| formula | space group | functional | result |
|---|---|---|---|
| Ga7Ti3MgCa4Ba | Fm-3m, no. 225 | ML-r2SCAN | Im ε_inter at ħω = 1 eV 33.6 |
| Li5NCl2 | R-3m, no. 166 | ML-r2SCAN | energy offset of the second conduction band from the first 2.05 eV |